A fitted model's guesses for known or invented materials (not simulated directly)

amorphous Si64Al36 oxynitride with 9% N was studied in an ML model of a learned potential, where its density equals 2.48 g cm⁻³.
Within an ML model of the study of adsorption in HSE06 (starting from r2SCAN+rVV10's structures), Ca1 N1 Nb1 O2 (1 0 0) in P2_1/c, No. 14 is found to have an O adsorption energy (HSE06) of 1.87 eV.
Within ML-r2SCAN+U, Mn1 O5 Sr2 Ti1 in Ima2, No. 46 is found to have a mean linear CTE at 300 K of 11.5 ×10⁻⁶ K⁻¹.
Ca3 S1 Se2 in Cc, No. 9 was studied in ML-r2SCAN+rVV10, where its isotopically pure average lattice thermal conductivity at 300 K (r2SCAN, BTE) equals 3.3 W/m-K.
Within ML-r²SCAN, MnCoIrSn in F-43m is found to have a predicted bandgap of 0.00 eV.
Within ML-r2SCAN+rVV10, amorphous Pb63Si30Y7 oxide (remark: a learned potential made the glass) is found to have an energy of formation ΔEf of -2.13 eV per atom.
Within ML-r2SCAN+rVV10, amorphous C50H32Si18 at 2.788 g/cm³ (remark: a learned potential made the glass) is found to have an energy of formation ΔEf of 0.28 eV per atom.
A Nb_Zr center in Ca1 O3 Zr1 in Pnma, No. 62 was studied in ML-r2SCAN with HSE06 band edges (remark: further charges may be stable), where its (+/0) thermodynamic transition level above the valence band edge equals 4.45 eV.
Within ML-r²SCAN, Cu1 Ga7 in Cmcm, No. 63 is found to have a plasma energy ħω_p of 8.22 eV.
KAlH4 in Cmmm was studied in ML-TASK, where its predicted bandgap equals 4.30 eV.
Fm-3m RbF(100) on C2/m Ga2O3(100) was studied in ML-r2SCAN+rVV10 with HSE06 band edges, where its VBO (RbF relative to Ga2O3) equals -1.48 eV.
Within ML-r2SCAN+rVV10 with HSE06 band edges, CuAu(101) on top of antifluorite-structured Na2O(111) is found to have an n-type Schottky barrier of 2.60 eV.